Estimated by a model fitted to DFT

Formula	Space group	Case	Functional	Result
InP	F-43m	-1 state of Ga in interstitial configuration, zinc-blende	estimated r2SCAN	hopping barrier for long-range diffusion 1 eV
β-Ga2O3	-	diffusing Pd interstitials carrying total charge +2	ML-estimated r2SCAN	energy barrier for diffusion (excluding formation) 0.78 eV